Estimated by a model fitted to DFT

With ML-r2SCAN+rVV10, we obtain for TaSb₂(001)/TbHg(111) a work of separation (WoS) of 2.82 J/m2. Calculations on CoGe(100)/HfS₂(0001) with ML-r2SCAN+rVV10 (remark: this method failed a lab check: work of separation) yield a work of separation (WoS) of 0.62 J/m2. With ML-r2SCAN+rVV10, we obtain for SmRh(100)/BaAg₂(011) a work of separation (WoS) of 2.06 J/m2. Calculations on the Nb₂C(011̄1)/Pb(001) interface with ML-r2SCAN+rVV10 (remark: this method has passed no lab check, and failed one on pairs that react) yield an interfacial cleavage energy of 1.77 J/m2.